These calculated values have been blurred a little, so none is exact

Formula & Space group & System & Theory & Remark & Result \\
\hline
4H-silicon carbide & P6₃mc, #186 & substitutional Ga on the Si site neighboring substitutional vanadium on the Si site & approximate HSE & - & binding energy of the complex (positive if bound) for Ga_Si¹⁻ + vanadium_Si¹⁺ ⇌ (Ga_Si-vanadium_Si)⁰ 0.62 eV \\
m-hafnia & - & substitutional Si on the Hf site neighboring the O vacancy (Si_Hf–V_O) & approximate HSE & some electrons of Si_Hf–v_O(-4) may be the host's own; some electrons of Si_Hf(-2) may be the host's own & binding energy of the complex (positive if bound) for n-type limit, EF = Ec 1.23 eV \\
aluminum nitride & - & substitutional Hf on the Al site neighboring substitutional O on the N site (Hf_Al–O_N) & approximate HSE & - & binding energy of the complex (positive if bound) for neutral pair from neutral constituents 1.61 eV \\